Source of all values: a machine-learned model estimating the named method's output, not calculations or measurements. Some random noise has been added.

The table lists the estimated HSE06 hybrid DFT complex binding energy (positive means attraction) for neutral pair from neutral constituents for an As substitutional on O adjacent to interstitial B in C-type Y2O3 as 4.4 eV.
Checked the estimated HSE06 hybrid DFT complex binding energy for neutral defects (positive if bound) for Y at the Zn position next to Cr at an interstitial site in cubic ZnSe and got 0.3 eV.
In estimated HSE06 hybrid DFT, the incremental binding energy (separate cluster and interstitial minus the combined complex, all neutral) associated with Ta at an interstitial site bound to a single Bi2V defect in diamond-cubic Ge (Fd-3m) is 2.28 eV.
At the estimated r²SCAN+rVV10 level, the relaxed work of separation (cost per unit area of detaching the film, with the impurity on the more favourable face) for Au(111) deposited over Cl at a dose of 8.2e14 cm^-2 on RuO2(101) (rutile type) (remark: this method has passed no lab check, and failed one on pairs that react) is 1.12 J m-2.
The segregation energy (negative when the best interface site is more stable than a site inside the semiconductor) that estimated r2SCAN meta-GGA assigns to As on the Ge sublattice at the boundary between Ge(001) and a film of a-TiZrO4 (remark: an idealized interface; a learned potential made the glass) is -0.49 eV.
The estimated HSE06 hybrid DFT value of the pairing energy (neutral pair from neutral constituents, isolated defects minus complex) for the rhenium–chromium complex (Re_Cu–Cr_i) in cuprite (cuprous oxide) is 2.90 eV.
With estimated r2SCAN meta-GGA, the bulk-to-interface transfer energy (dopant energy at the best interface site minus that in the semiconductor) for one N atom in place of a host Si atom at an interface site in the Ca5Ge3 (relaxed from COD 1525750)/Si(001) stack (remark: an idealized interface) is -2.82 eV.
The estimated r2SCAN meta-GGA functional places the dopant segregation energy (positive if the dopant prefers the semiconductor interior to every interface site) for the BaSi6 (relaxed from COD 8103027)/Si(001) heterointerface hosting S on the Si sublattice (remark: an idealized interface) at about -3.3 eV.
For a pair made of a Cr-on-Ga substitution and a Be-on-Ga substitution (Cr<sub>Ga</sub>–Be<sub>Ga</sub>) in GaN, the association energy for neutral pair from neutral constituents (energy cost of separating the pair) at the estimated HSE06 hybrid DFT level of theory is 1.05 eV.
Applied to interstitial Mn next to interstitial Na in zinc-blende GaSb (F-43m), estimated HSE06 hybrid DFT gives the pairing energy (neutral pair from neutral constituents, isolated defects minus complex) as 0.8 eV.
Note that the estimated HSE06 hybrid DFT trapping energy (energy released when the neutral cluster binds one more neutral interstitial) for the O_i defect added to a vacancy with four Mg on neighbouring lattice sites in diamond-cubic Ge (Fd-3m) is 5.30 eV.
Estimated HSE06 hybrid DFT puts the interstitial trapping energy (energy before capture minus energy after, neutral charge states throughout) for diamond cubic Si (Fd-3m) containing Cl at an interstitial site attached to a vacancy with four Sb on neighbouring lattice sites at 0.8 eV.
Estimated binding energy (positive if they attract) (between neutral defects) for the complex formed by the sulfur interstitial and tungsten at the cadmium position in zinc-blende cadmium telluride (F-43m) (estimated HSE06 hybrid DFT): 2.7 eV.
Evaluating the relaxed work of separation for the Cu(111)/SnO2(101) (rutile type) interface with 2.5 P atoms per square nanometre (remark: this method failed a lab check: a work of adhesion's change between two substrates) with estimated r²SCAN+rVV10 gives 1.26 J m-2.
Using estimated HSE06 hybrid DFT, we find that the binding energy (positive if they attract) (between neutral defects) for a pair made of a vanadium interstitial defect and a Sc interstitial defect in zinc-blende GaAs is 1.1 eV.
Using estimated r2SCAN meta-GGA, we find that the segregation energy (final minus initial energy as the dopant leaves the semiconductor interior for the best interface site) for Ru at an interstitial site at the interface of SiGe(110) with an overlayer of Pd (fcc) (remark: an idealized interface) is -2.59 eV.
